Ca₂N/monolayer SnO; ML-r2SCAN+rVV10; work of adhesion W_adh for rigid separation: 1.30 J m-2
KCu2F8 (space group C2/m); ML-r2SCAN+rVV10; ω_p: 1.92 eV
tetragonal BaLaYSe₂O₂ (space group I4̄2d); ML-r2SCAN and r2SCAN+rVV10; static dielectric constant: 18.3
Te2Se (space group P63mc), Cl on Se's site, in the growth that favours it most; ML-r2SCAN+rVV10 with HSE06 band edges (remark: further charges may be stable); defect formation enthalpy with the Fermi energy at midgap: 0.16 eV
trigonal NaSrYBr₆ (space group P3̄1c); ML-r2SCAN+rVV10; average electron effective mass: 3.8 m_e
orthorhombic KCa₂YTe₄ (space group Cmmm), v_Te⁰, Te-rich; ML-r2SCAN+rVV10; formation energy E_f: 4.46 eV
a-SiO₂/a-HfO₂ interface with Ge–Ga oxide interlayer (cation ratio 75:25); ML-DFT (r2SCAN) (remark: a learned potential made the glass; this method failed a lab check; the HfO2 is largely crystalline); ΔV_T: -0.006 V
amorphous Si51Al30Sr13Zr6 oxide; ML-hybrid DFT (HSE06) (remark: a learned potential made the glass); predicted band gap E_g including band-tail states: 5.52 eV
cubic platinum (space group Fm3̄m), zinc dissolved at low concentration; ML-DFT (r2SCAN); heat of solution with respect to the pure elemental solute: -1.56 eV
Cs3Cd4Cl12 (space group P42/mnm); ML-r2SCAN+rVV10; ω_p: 1.34 eV
tetragonal Na₁₀Ti₂Mn₄TlCl₂₅ (space group I4₁/a), calculated at 300 K; ML-r2SCAN+U+rVV10; isotope-pure lattice thermal conductivity (LTC): 0.51 W/mK
In₀.₁₂₅Al₀.₃₁₂₅Ga₀.₅₆₂₅As–SiGe (Ge fraction 0.875) heterointerface, coherently strained to (001)-oriented AlP; ML-HSE06 + spin-orbit coupling (remark: this method failed a lab check); valence band lineup (In₀.₁₂₅Al₀.₃₁₂₅Ga₀.₅₆₂₅As measured from Si₀.₁₂₅Ge₀.₈₇₅): -0.65 eV